Sr5Au2 (C2/c) by ML-r2SCAN -> optical absorption per unit volume of a small spherical particle in water between 400 and 700 nm 56.2 μm²/μm³
Mg4Sc2Ge6Pd6Au (Amm2) by ML-r2SCAN -> optical absorption per unit volume of a small spherical particle in water between 400 and 700 nm 17.2 μm²/μm³